These calculated values have been blurred a little, so none is exact.

Here the binding energy of the complex (neutral pair from neutral constituents, energy cost of separating the pair) for C on B's site next to C on B's site in BN (F-43m) is given by approximate HSE06 hybrid DFT as about 2.0 eV.
The binding energy of the complex (P_Si⁺¹ + Hᵢ⁺¹ → (P_Si-Hᵢ)⁺², energy cost of separating the pair) obtained with approximate HSE06 hybrid DFT for a Hᵢ-P_Si pair in β-silicon nitride is about -0.72 eV.
Evaluating the segregation energy from bulk GaAs for beryllium sitting on gallium or indium sites where the In₀.₅Ga₀.₅P layer meets the underlying GaAs(001) (1.56×10¹⁴ cm⁻²) with approximate HSE06 hybrid DFT gives 0.03 eV.
Applied to the interface of AlAs₀.₁₂₅Sb₀.₈₇₅ with In₀.₈₁₂₅Ga₀.₁₈₇₅As, strained to InP (001), approximate HSE06 + SOC gives the band offset CBM(second layer) − CBM(first layer) as about -1.1 eV.
The table lists the approximate r²SCAN+rVV10 work of interfacial separation per unit area for Ag(111) bonded to Ta₂C(0001) as about 3.62 J/m^2.
Based on approximate HSE06 + SOC, the energy of segregation from the bulk for As substituting for Ge in plane 4 (site 3, 1 Ge and 3 Si neighbors) at the a-Ti₀.₅₀(Si,Ge)0.50/Si₀.₅Ge₀.₅ interface, sample 2 is estimated at -0.3 eV.
Next is the interface of In₀.₆₂₅Al₀.₃₇₅As₀.₃₇₅Sb₀.₆₂₅ with GaSb, strained to GaSb (001), where approximate HSE06 + SOC puts the band offset VBM(first layer) − VBM(second layer) at -0.32 eV.
